crystal, symmetry, method, highest longitudinal phonon frequency at gamma [cm-1]
As2 Ca1 Cd1 Se6 W2, P1̄, ML-r2SCAN+rVV10, 304
Cd1 O3 Zn2, P3̄m1, ML-DFT (r2SCAN), 540